# Values estimated by a neural network for materials that may not exist (not simulated directly)

Q: What does ML-r2SCAN+rVV10 give for C12H8N2NaO8P (P-1)?
A: The bulk modulus K is 19.2 GPa.

Task: estimate the ML-r²SCAN result for amorphous Ta₂O₅–ZrO₂–Al₂O₃ (71.9 mol% Ta₂O₅, 24.6 mol% ZrO₂, 3.5 mol% Al₂O₃) (remark: a learned potential made the glass).
Answer: static k value 18.7

Task: estimate the ML-r²SCAN result for SrY2PtO5 (P4/mbm).
Answer: effective mass of a hole (m*_h) 2.22 m0

Q: What does ML-r2SCAN+rVV10 give for BaLa2ZnO5 (I4/mcm)?
A: The effective mass of a hole (m*_h) is 1.56 m0.

Q: What does ML-r²SCAN give for monoclinic Ba₃Ga₂Te₆ (C2/c) (remark: without LO-TO splitting)?
A: The highest Γ-point phonon frequency is 221 1/cm.

Task: estimate the ML-r²SCAN result for K3NaOs2O8 (P-3m1).
Answer: effective mass of a hole (m*_h) 14.8 m0

Q: What does ML-r2SCAN+rVV10 give for cubic VN(100) with a monoclinic Sb₂AsS₂(201̄) overlayer (remark: this method failed a lab check)?
A: The separation work is 0.64 J m⁻².

Q: What does ML-r²SCAN give for the WRh₃–GaN(101̄0) interface?
A: The interfacial energy is 2.11 J m⁻².

Task: estimate the ML-r²SCAN result for a ZrMo/amorphous HfO₂ gate stack (remark: a learned potential made the glass; this method failed a lab check).
Answer: effective work function (EWF) 3.55 eV

Task: estimate the ML-HSE06 + SOC result for In₀.₅Al₀.₁₂₅Ga₀.₃₇₅As/In₀.₅Al₀.₃₁₂₅Ga₀.₁₈₇₅As₀.₈₁₂₅P₀.₁₈₇₅, strained to In₀.₁₈₇₅Ga₀.₈₁₂₅As (001) (remark: this method failed a lab check).
Answer: hole barrier from In₀.₅Al₀.₁₂₅Ga₀.₃₇₅As into In₀.₅Al₀.₃₁₂₅Ga₀.₁₈₇₅As₀.₈₁₂₅P₀.₁₈₇₅ 0.20 eV

Q: What does ML-HSE give for trigonal SrCrRuO₆ (P312)?
A: The ε_∞ is 6.16.

Task: estimate the ML-HSE result for BaMoNF5 (Pmn21).
Answer: static relative permittivity 8.1

Task: estimate the ML-r²SCAN result for trigonal SrPdPt₂Ge₂ (P3̄m1).
Answer: shear modulus G 35.3 GPa

Q: What does ML-HSE06 + SOC give for In₀.₁₈₇₅Al₀.₁₂₅Ga₀.₆₈₇₅As₀.₃₇₅P₀.₆₂₅/Al₀.₁₈₇₅Ga₀.₈₁₂₅As₀.₇₅P₀.₂₅, strained to AlP (110) (remark: this method failed a lab check)?
A: The electron barrier from In₀.₁₈₇₅Al₀.₁₂₅Ga₀.₆₈₇₅As₀.₃₇₅P₀.₆₂₅ into Al₀.₁₈₇₅Ga₀.₈₁₂₅As₀.₇₅P₀.₂₅ is 0.05 eV.

Q: What does ML-r2SCAN+rVV10 give for a (0001)-oriented trigonal CeS₂ surface (P3̄m1)?
A: The ionisation energy is 7.07 eV.

Q: What does ML-HSE give for monoclinic CuYS₂ (C2/m)?
A: The ε_∞ is 6.47.

Q: What does ML-r2SCAN with HSE06's shift give for amorphous B₂O₃–Al₂O₃–P₂O₅–SiO₂ (48.6 mol% B₂O₃, 19.8 mol% Al₂O₃, 11.7 mol% P₂O₅, 19.8 mol% SiO₂) (remark: a learned potential made the glass; this method failed a lab check)?
A: The predicted Tauc bandgap E_g is 7.52 eV.

Q: What does ML-HSE06 + SOC give for InGaAs (In content 12.5%)/AlAsSb (Sb content 25%), strained to GaAs₀.₈₇₅P₀.₁₂₅ (110) (remark: this method failed a lab check)?
A: The hole barrier from In₀.₁₂₅Ga₀.₈₇₅As into AlAs₀.₇₅Sb₀.₂₅ is 0.12 eV.

Task: estimate the ML-r2SCAN+rVV10 result for CrNb4V2SiO20 (P-1).
Answer: heat of formation -2.65 eV per atom

Q: What does ML-optB86b-vdW give for monoclinic CuNi₃Te₃Se (C2/m)?
A: The heat of formation is -0.16 eV per atom.

Task: estimate the ML-r²SCAN result for hexagonal NdPtSn₂Si (P6̄2m).
Answer: Drude plasma frequency 4.14 eV

Task: estimate the ML-r²SCAN result for hexagonal Sr₃Al₄Ge₂ (P6̄2m).
Answer: predicted band gap 0.00 eV

Task: estimate the ML-r2SCAN+rVV10 result for a (112)-oriented tetragonal Cu₄Zn₅ surface (P4/mmm).
Answer: workfunction 4.74 eV

Q: What does ML-r2SCAN with hybrid band edges give for a 1L-MoTe₂ channel with an amorphous Ti₀.₉Al₀.₁O₁.₉₅ dielectric (remark: a learned potential made the glass; this method failed a lab check)?
A: The conduction-edge offset (Ti₀.₉Al₀.₁O₁.₉₅ relative to MoTe₂) is -0.09 eV.